Surrogate-model predictions

We ran ML-estimated r2SCAN+rVV10 on P6322 Ni3N(11-21) on Pnma SrCaGe(001) (remark: this method failed a lab check: work of separation) and found that its work per unit area to separate the interface into two free surfaces is 2.1 J/m².

We ran ML-estimated r2SCAN+rVV10 on a rhombohedral Ti5Al2C3 (0001)/rhombohedral LaAlO3 (11-20) junction (remark: this method failed a lab check: work of separation) and found that its work per unit area to separate the interface into two free surfaces is 2.5 J/m².

We ran ML-estimated r2SCAN+rVV10 on a tetragonal Cr5B3 (001)/CsCl-type TbZn (100) junction and found that its work per unit area to separate the interface into two free surfaces is 4.3 J/m².

We ran ML-estimated r2SCAN+rVV10 on Pm-3m HoHg(110) on I-42d CuInSe2(101) (remark: this method failed a lab check: work of separation) and found that its work per unit area to separate the interface into two free surfaces is 1.9 J/m².